Reminder to self: ML-estimated melting point of CaAl = 1159 K.